Surrogate-model predictions

We ran ML-r²SCAN+rVV10 on a Hf2Si(101)/Nb4O5(101) stack and found that its work of separation is 3.5 J/m².
We ran ML-r²SCAN+rVV10 on a Cu3TaSe4(100)/MgIn2S4(100) stack and found that its work of separation is 0.5 J/m².
We ran ML-r²SCAN+rVV10 on a Fe(110)/CaMg2As2(0001) stack (remark: this method failed a lab check: work of separation) and found that its work of separation is 1.5 J/m².
We ran ML-r²SCAN+rVV10 on a TiAl(110)/LiF(100) stack (remark: this method failed a lab check: work of separation) and found that its work of separation is 0.6 J/m².
When P-3m1 Ni2In3(10-10) on Pm-3m NdZn(111) is calculated with ML-r²SCAN+rVV10, the work of separation is 2.8 J/m².
When a Ti3AlC(110)/hexagonal Co(10-10) stack is calculated with ML-r²SCAN+rVV10, the work of separation is 5.3 J/m².
When a hexagonal NbN(10-10)/MgTa2O6(100) stack is calculated with ML-r²SCAN+rVV10 (remark: this method failed a lab check: work of separation), the work of separation is 0.6 J/m².
We ran ML-r²SCAN+rVV10 on P63/mmc Os(0001) on I4/mcm W5Si3(110) and found that its work of separation is 6 J/m².
When Hf(0001) on a Hf-terminated orthorhombic perovskite-structured SrHfO3(101) substrate is calculated with ML-r²SCAN+rVV10 (remark: this method failed a lab check: a work of adhesion's change between two substrates), the work of separation is 2 J/m².
We ran ML-r²SCAN+rVV10 on Pnnm CrB4(100) on P-62m TaN(10-10) and found that its work of separation is 6.7 J/m².
When Pb(001) on a fluorite-structured CaF2(111) substrate is calculated with ML-r²SCAN+rVV10 (remark: this method failed a lab check: a work of adhesion's change between two substrates), the work of separation is 0.3 J/m².
When Co(0001) on an anti-CdI2-structured Ta2C(01−11) substrate is calculated with ML-r²SCAN+rVV10 (remark: this method has passed no lab check, and failed one on pairs that react), the work of separation is 4.1 J/m².
We ran ML-r²SCAN+rVV10 on Sr(111) on a delafossite-structured PtCoO2(11−20) substrate (remark: this method has passed no lab check, and failed one on pairs that react) and found that its work of separation is 2.8 J/m².
When Pm-3m FeCo(110) on I4/mcm KInTe2(100) is calculated with ML-r²SCAN+rVV10 (remark: this method failed a lab check: work of separation), the work of separation is 1.4 J/m².
When a CuS2(110)/RuAl(110) stack is calculated with ML-r²SCAN+rVV10, the work of separation is 3.3 J/m².
We ran ML-r²SCAN+rVV10 on R-3m KDyS2(0001) on Cmc21 Cs2S3(110) and found that its work of separation is 0.5 J/m².
We ran ML-r²SCAN+rVV10 on a TiSe(10-10)/InTe(100) stack and found that its work of separation is 0.7 J/m².
When a Hf3Al3C5(0001)/MgH2(110) stack is calculated with ML-r²SCAN+rVV10 (remark: this method failed a lab check: work of separation), the work of separation is 1.6 J/m².
When a Ho(10-10)/V(110) stack is calculated with ML-r²SCAN+rVV10, the work of separation is 3.3 J/m².
We ran ML-r²SCAN+rVV10 on a SrPd5(0001)/ErMg(110) stack and found that its work of separation is 4.1 J/m².
When P-6m2 MoP(10-10) on Fd-3m LiGa(111) is calculated with ML-r²SCAN+rVV10, the work of separation is 1.5 J/m².
We ran ML-r²SCAN+rVV10 on Pm-3m ErMg(110) on Immm K2PtS2(011) (remark: this method failed a lab check: work of separation) and found that its work of separation is 0.8 J/m².
When a Ni2In3(10-10)/Ca3VN3(010) stack is calculated with ML-r²SCAN+rVV10 (remark: this method failed a lab check: work of separation), the work of separation is 1.3 J/m².
When an InAs(110)/CsGeI3(11-20) stack is calculated with ML-r²SCAN+rVV10, the work of separation is 0.3 J/m².